Estimates from a network trained on simulations (not simulated directly):

compound & symmetry & case & functional & remark & result \\
\hline
strontium bismuth copper oxide (SrBiCuO₃) & No. 63 & - & ML-HSE06 & - & ε$_{∞}$ 4.61 \\
(201) Ta$_{2}$Os$_{4}$RuSn surface & P4/mmm & - & ML-r²SCAN & - & vacuum work function 4.52 eV \\
(321) CoGeOS surface & Pm-3m & from the bulk band edges & ML-r²SCAN & - & ionisation energy 5.11 eV \\
half-Heusler LiBeN & - & nitrogen self-interstitial (N$_\text{i}$) & ML-r²SCAN with HSE06 band edges & further charges may be stable & (0/-) level relative to the valence band maximum 2.18 eV \\